Estimates for ideal, clean interfaces

[ML-estimated r2SCAN+rVV10] MgBr₂(0001) grown on RbHoO₂(101̄1): work of separation (WoS) = 0.2 J/m2
[ML-estimated r2SCAN+rVV10] Hf₃AlN(001) grown on Pa(101): work of separation (WoS) = 3.51 J/m2
[ML-estimated r2SCAN+rVV10] P63mc BeO(10-10) on I41/a SrWO4(101): work of separation (WoS) = 0.64 J/m2
[ML-estimated r2SCAN+rVV10] β-W(110) grown on BaBiO₃(101̄) (remark: this method failed a lab check: work of separation): work of separation (WoS) = 3.7 J/m2
[ML-estimated r2SCAN+rVV10] Os(0001) coating on TiO2-terminated BaTiO₃(001) (remark: this method failed a lab check: a work of adhesion's change between two substrates): interfacial cleavage energy = 2.12 J/m2
[ML-estimated r2SCAN+rVV10] BaAgSb(0001) grown on TiS₃(001): work of separation (WoS) = 0.58 J/m2
[ML-estimated r2SCAN+rVV10] Fm-3m Pd(111) on P6/mmm SrAg5(0001): work of separation (WoS) = 3.09 J/m2
[ML-estimated r2SCAN+rVV10] cubic C(100) grown on AgGaS₂(101): work of separation (WoS) = 2.4 J/m2
[ML-estimated r2SCAN+rVV10] Nb₃Sn(110) grown on As₂Se₃(010) (remark: this method failed a lab check: work of separation): work of separation (WoS) = 3.31 J/m2
[ML-estimated r2SCAN+rVV10] Ca(111) coating on NbN(110) (remark: this method has passed no lab check, and failed one on pairs that react): interfacial cleavage energy = 2.93 J/m2
[ML-estimated r2SCAN+rVV10] Ru₅Si₃(010) grown on CoSn₂(101): work of separation (WoS) = 2.67 J/m2
[ML-estimated r2SCAN+rVV10] I41/amd Mo2N(001) on Fm-3m InTe(110): work of separation (WoS) = 1.97 J/m2
[ML-estimated r2SCAN+rVV10] WSe₂(0001) grown on Bi₂Se₃(0001): work of separation (WoS) = 0.28 J/m2
[ML-estimated r2SCAN+rVV10] Nb₅Si₃(110) grown on Ta(110): work of separation (WoS) = 4.33 J/m2
[ML-estimated r2SCAN+rVV10] Im-3m Nb(110) on Fm-3m NdN(100) (remark: this method failed a lab check: work of separation): work of separation (WoS) = 2.34 J/m2
[ML-estimated r2SCAN+rVV10] TiAl(101) coating on KCl(110) (remark: this method failed a lab check: a work of adhesion's change between two substrates): interfacial cleavage energy = 0.56 J/m2
[ML-estimated r2SCAN+rVV10] Ru(0001) on Ta2O5(110) (B-type pentoxide structure) (remark: this method failed a lab check: a work of adhesion's change between two substrates): interfacial cleavage energy = 1.48 J/m2
[ML-estimated r2SCAN+rVV10] NbIr(110) grown on YIr₂(110): work of separation (WoS) = 4.73 J/m2
[ML-estimated r2SCAN+rVV10] TaON(111) grown on Ba₂ZrO₄(001): work of separation (WoS) = 0.63 J/m2
[ML-estimated r2SCAN+rVV10] HfTe₂(0001) grown on ZrTe₂(0001): work of separation (WoS) = 0.34 J/m2
[ML-estimated r2SCAN+rVV10] Ir(001) coating on V₂O₅(001) (remark: this method failed a lab check: a work of adhesion's change between two substrates): interfacial cleavage energy = 1.16 J/m2
[ML-estimated r2SCAN+rVV10] Pm-3m YZn(100) on R-3m Sb(01-15): work of separation (WoS) = 2.28 J/m2
[ML-estimated r2SCAN+rVV10] Y₃Ge₅(010) grown on NiSi₂(110): work of separation (WoS) = 1.68 J/m2
[ML-estimated r2SCAN+rVV10] Pd(111) grown on Nb₆C₅(111̄): work of separation (WoS) = 4.08 J/m2